ML-r2SCAN with HSE06 band edges predicts that a film of Ir on SiGe(110) (remark: this method failed a lab check) has an n-type barrier height of 0.78 eV.
ML-DFT (r2SCAN) gives MgCdS2 in Cm a shear modulus of 18.8 GPa.
ML-DFT (r2SCAN) predicts that Sn3Se3S in P21/m has an estimated Eg of 0.04 eV.
ML-r2SCAN+rVV10 with HSE06 band edges gives I-42m Cu2HgSiTe4(103) on Fd-3m Si(100), fit 2 a valence band discontinuity ΔEv (positive if higher in Cu2HgSiTe4) of 0.20 eV.
ML-DFT (r2SCAN) gives V2Mn4GeSi in P4/mmm an estimated Eg of 0.00 eV.
ML-r2SCAN+U predicts that the WSi2O6 (11-1) surface in C2/c (from the bulk band edges) has a valence band maximum below the vacuum level of 6.43 eV.
ML-HSE06, on the structure from r2SCAN+rVV10 predicts that KAl7Si2F30 in Imm2 has a high-frequency dielectric constant (HSE06) of 1.86.
ML-hybrid DFT (HSE06) gives C on As's site in MgIn2SnAs4 in I-42m (remark: further charges may be stable) a (0/−1) charge transition level above the VBM of 0.01 eV.
ML-DFT (r2SCAN) predicts that AgInB2S4 in P2221 has a κL (avg., isotopically pure, 300 K, r2SCAN-BTE) of 0.91 W/(m K).
ML-r2SCAN+rVV10 with HSE06 band edges predicts that 1L-SnSe2 contacted by Sb(0001) (remark: this method failed a lab check) has an n-type barrier height of 0.13 eV.
ML-r2SCAN+rVV10 predicts that I41/amd Mg2NF(101) on Pnma LaLuO3(100) (remark: this method failed a lab check) has an ideal work of separation (W_sep) of 1.31 J m⁻².
ML-DFT (r2SCAN) predicts that BaCaRu2O8 in R-3 has a bulk elastic modulus of 44.6 GPa.